Values estimated by a neural network for materials that may not exist.

ML-r²SCAN+rVV10 run on amorphous Ge22Se68Te10 (remark: a learned potential made the glass) finished: E = 13.9 GPa
ML-r2SCAN run on a-Fe67Zr15Y9Si9 (remark: a learned potential made the glass; the modulus is about 15% above a fully relaxed glass's) finished: E = 107 GPa